ML estimates for possibly hypothetical materials.

1. Ru(112̄0) contact to monolayer α-In₂Se₃ (octahedral In down): ML-r2SCAN+rVV10 unrelaxed work of separation 4.66 J/m²
2. Pb(110) contact to monolayer WSi₂N₄: ML-r2SCAN+rVV10 unrelaxed work of separation 0.29 J/m²
3. TaS₂ contact to monolayer BiOBr: ML-r2SCAN+rVV10 unrelaxed work of separation 0.23 J/m²
4. Sn(101) contact to monolayer HfS₂: ML-r2SCAN+rVV10 unrelaxed work of separation 0.39 J/m²